ML-DFT-r2SCAN gives a (1 0 0) slab of Ga3ZnSc9Zr5 in I41/amd, #141 an E_vac − E_F of 3.51 eV. ML-r2SCAN+rVV10 gives Se and Y on each other's sites in Y3Cu8Se15 in Cmcm (charge: 0) a swap energy ΔE_swap for two nearby atoms of 2.29 eV. ML-DFT-r2SCAN gives melt-quenched amorphous Si0.43C0.17O0.11H0.29 (2.481 g/cm3) (remark: a learned potential made the glass) a static dielectric constant of 9.7. ML-DFT-HSE06 predicts that C11H12N2OS in P-1, #2 has a predicted band gap E_g of 3.69 eV. ML-r2SCAN+rVV10 predicts that AuAg2SiSe4 in I-42m, #121 has a modulus of rigidity of 11.2 GPa. ML-DFT-r2SCAN predicts that the (115) surface of Ta2WCu in P4/mmm has an E_vac − E_F of 4.55 eV. ML-r2SCAN+rVV10 gives MgS(100) [Fm-3m] on MgAg(110) [Pm-3m] (remark: this method failed a lab check) a work of separation per unit area of 0.69 J/m2. ML-DFT-r2SCAN predicts that KBiO2 in C2/c has a hole mass of 1.41 m_0. ML-r2SCAN+rVV10 predicts that melt-quenched amorphous Al0.64Hf0.2Ti0.16O1.68 (remark: a learned potential made the glass) has a density ρ of 4.91 g/cm^3. ML-r2SCAN+rVV10 gives Ga3Sr3Rb2As3P2 in Imm2, #44 an electron band mass of 0.29 m_0. ML-DFT-r2SCAN gives amorphous Ge19Sb16S52Ga13 (remark: a learned potential made the glass) a static dielectric constant of 16.5. ML-r2SCAN+rVV10 gives KTlThSe3 in C2/m an electron band mass of 0.95 m_0. ML-DFT-r2SCAN predicts that CrGaO3 in R-3, #148 has a formation energy per atom of -2.23 eV atom⁻¹. ML-DFT-r2SCAN gives melt-quenched amorphous Pb0.71Pd0.2N0.09 (remark: a learned potential made the glass; the modulus is about 15% above a fully relaxed glass's) a Young's modulus of elasticity of 32.4 GPa. ML-DFT-r2SCAN predicts that Ta2O13Se4 in Pc, #7 has a static relative permittivity of 16.8. ML-DFT-r2SCAN predicts that Ag4Ga2Y2O13 in P-31m, #162 has a plasma energy ħω_p of 1.27 eV. ML-r2SCAN+rVV10 predicts that melt-quenched amorphous Ge0.27Sb0.42Se0.31 (remark: a learned potential made the glass) has a density ρ of 5.43 g/cm^3. ML-DFT-r2SCAN predicts that ordered Ba0.5Sr0.5Ga in Amm2, #38 has a predicted band gap E_g of 0.00 eV. ML-r2SCAN with HSE06 band edges predicts that a Sb_{Cd} center in CdCaO2 in Pmc21, #26 (remark: further charges may be stable) has a trap level E_t − E_v (+/0) of 2.77 eV. ML-RPBE predicts that the (010) surface of ThNi in Cmcm has a RPBE ΔE_ads(*N) of -1.44 eV. an ML model of a dielectric-dependent hybrid with spin–orbit coupling predicts that the interface of NaSbO3 with LaGaO3 (substrate: SrTiO3(001)) (remark: this method failed a lab check) has a conduction band discontinuity ΔE_c (positive if higher in LaGaO3) of 3.14 eV. ML-r2SCAN with HSE06 band edges predicts that B on As's site in Ti2Ir2BiAs in Pm (remark: further charges may be stable) has an acceptor ionization energy (0/-) of 0.21 eV. ML-r2SCAN+rVV10 with HSE06 band edges predicts that F-43m NbRuSb(110) on I4/mmm Bi2O2Se(112) has a valence band discontinuity ΔE_v (positive if higher in NbRuSb) of 1.11 eV. ML-DFT-r2SCAN gives Re3TcC4 in P-6m2, #187 a formation energy per atom of -0.05 eV atom⁻¹.